Pb3B4O3F19 (Imm2, no. 44) was studied in ML-r2SCAN+U, where its hole mass equals 15 m_e.
Within ML-r2SCAN+U, Sr3Mn2Sb4O16 (P-1, no. 2) is found to have a hole mass of 13 m_e.
Within ML-r2SCAN+U, Ba3ZnO5 (I4/mcm) is found to have a hole mass of 2.0 m_e.
Within ML-r²SCAN, RbH2PO4 (P2/c) is found to have a hole mass of 15 m_e.
C14H15FN2O2S (P-1, no. 2) was studied in ML-r2SCAN+rVV10, where its hole mass equals 11 m_e.
Within ML-r²SCAN, Gd8Pb5ON14 (P-1) is found to have a hole mass of 1.3 m_e.
Within ML-r²SCAN, Na6Ti2AuF15 (R3m, no. 160) is found to have a hole mass of 23 m_e.
Within ML-r²SCAN, Ca6Cd2PbF18 (C2/m, no. 12) is found to have a hole mass of 6 m_e.
CaHf3CN6 (P2_1/c, no. 14) was studied in ML-r²SCAN, where its hole mass equals 1.3 m_e.
Within ML-r2SCAN+U, K2MnW3O12 (R-3m, no. 166) is found to have a hole mass of 2.8 m_e.
Within ML-r2SCAN+U+rVV10, Al2TiI2Br6 (Cm, no. 8) is found to have a hole mass of 14 m_e.
Fe2Se5O13 (P-1) was studied in ML-r2SCAN+rVV10, where its hole mass equals 5 m_e.